Surrogate-model predictions

When the Co(i)–Mg(Sc) center in bixbyite scandium(III) oxide is calculated with estimated HSE06, the pairing energy (positive if bound) for Mg(Sc)⁻ + Co(i)³⁺ -> (Mg(Sc)–Co(i))²⁺ is 1.41 eV. We ran ML-HSE06 on the S(C)–Cd(Si) center in 4H-carborundum in P63mc and found that its pairing energy (positive if bound) for E_F = E_v + E_g/2 is 2.55 eV. When an interstitial vanadium atom neighboring a substitutional In impurity in diamond-cubic germanium is calculated with surrogate HSE06, the pairing energy (positive if bound) for In(Ge)⁻ + vanadium(i)⁺ -> (In(Ge)–vanadium(i))⁰ is 0.54 eV. We ran ML-HSE06 on the K(i)–F(O) center in low quartz (silicon dioxide) and found that its pairing energy (positive if bound) for F(O)⁻ + K(i)⁺ -> (F(O)–K(i))⁰ is 1.78 eV. When the Sn(Si)–C(Si) center in β-trisilicon tetranitride in P63/m is calculated with surrogate HSE06, the pairing energy (positive if bound) for neutral defects is 0.45 eV. We ran ML-estimated HSE06 on Y on B's site next to a vacancy of B in cubic BAs in F-43m and found that its pairing energy (positive if bound) for neutral defects is 1.05 eV. When the F(i)–C(i) center in carbon in Fd-3m is calculated with ML-predicted HSE06, the pairing energy (positive if bound) for n-type limit, E_F = E_c is 0.66 eV. When the Sc(Cd)–Mg(Cd) center in zinc blende cadmium(II) telluride in F-43m is calculated with ML-estimated HSE06, the pairing energy (positive if bound) for Mg(Cd)⁰ + Sc(Cd)⁺ -> (Mg(Cd)–Sc(Cd))⁺ is 0.04 eV.